Machine-learning estimates, not calculations

## film of tetragonal NbPd3(101) on cubic GaN(110)
estimated r2SCAN+rVV10 results
remark: this method failed a lab check: work of separation
work of interfacial separation: 4.09 J/m^2

## P4/nmm Ta2Se(001) on Pm-3m MgAg(100)
estimated r2SCAN+rVV10 results
work of interfacial separation: 0.98 J/m^2